Estimates, from a fitted model

# ML-estimated band gap [electronvolts]; ML-estimated incompressibility [GPa]; ML-estimated volume per atom [Å³ per atom]
AlInRe2W2O16 | 3.45 51 15.9
Ca2FeF7 | 4.25 64 13.5
Fm-3m Ar0.94Er0.06 | 9.58 4.11 37
Gd3MnAg3Se7 | 1.54 58 24
K2EuSnSe5 | 1.42 24.2 30
Ba3.8Ca0.2As2.6 | 0.98 34.1 36
Zn0.98Ga0.02Sb0.01Te0.99 | 2.15 48.8 28
Li2Zn0.76Mg0.24SnS4 | 2.92 42.6 21
K2PdBr6 (potassium hexabromopalladate(IV)) (P4/mnc) | 1.59 16.2 30
CaCoNO | 0.99 105 13.4
Cs3.2Rb0.8PbI6 | 3.16 9.1 50
Y4Ga0.9In0.1SbS9 | 2.10 65 22
CsCd0.2Hg0.8AsSe3 | 1.83 17.3 32
Rb2NaGdCl6 | 5.82 21.7 30
C2 Ag2In2Te3Se | 0.98 37.4 31
Cs2VAuS4 | 1.78 17.8 31
Sm(AlO2)3 | 6.48 171 10.6
Ba3Al2SiSe8 | 2.95 34.0 29
Pb3P1.79Nb0.21Se8 | 1.55 28.5 27
K2Ge2Pd | 1.16 26.0 29
R3 BaGa2SnS6 | 2.86 38.0 24
NbOCl | 1.55 46.2 17.1
La(CuTe)3 | 0.53 54 24
Mn0.1Hg0.9Te | 0.42 41.5 32
Ba2Nd2MgCdSe7 | 2.18 46.4 28
ZnS0.51O0.49 | 2.96 102 15.7
CaIr0.61Rh0.39O3 | 0.32 174 11.3
K0.11H0.15MnSe0.205O1.845 | 2.23 96 11.9
Cd0.15Ca0.85O | 5.14 117 13.7
VCd2SbO6 | 2.61 131 12.5
La0.95Gd0.05Br3 | 5.23 31.1 31
Cu1.99Zn1.03Ge0.0495Sn0.9405Se4 | 1.03 62 23